Rough figures, taken from calculations and perturbed at random.

According to approximate r²SCAN, the change in the band offsets of Al0.25Ga0.75As relative to GaAs for scandium sitting on aluminum or gallium sites where the Al0.25Ga0.75As layer meets the underlying GaAs(001) (1.56×10¹⁴ per cm²) equals about 0.00 eV.
Method: approximate HSE06; property: shift in band alignment of GaAs with respect to germanium; structure: S in place of Ge at the interface of GaAs on Ge(110) (1.46×10¹⁴ per cm²) (remark: another sort of site lies lower); value: about 0.4 eV.
For the change in the band offsets of InAs relative to GaSb for InAs on (001) GaSb with B substitution for Ga at the interface (1.33×10¹⁴ per cm²), the approximate r²SCAN value is about 0.00 eV.
The change in the band offsets of In0.25Ga0.75As relative to GaAs for scandium sitting on gallium or indium sites where the In0.25Ga0.75As layer meets the underlying GaAs(001) (0.78×10¹⁴ per cm²), according to approximate r²SCAN, is about 0.0 eV.
The entry for O as an interstitial at the interface of Si0.5Ge0.5 on Ge(001) (1.55×10¹⁴ per cm²) (remark: the alloy is an ordered stand-in) records the approximate r²SCAN shift in band alignment of Si0.5Ge0.5 with respect to germanium as about 0.0 eV.
